{"compound": "SiGe(110) with a HfNi2Si2 overlayer", "method": "ML-r2SCAN with HSE06 band edges", "remark": "this method failed a lab check", "Schottky barrier to the conduction band [eV]": 0.69}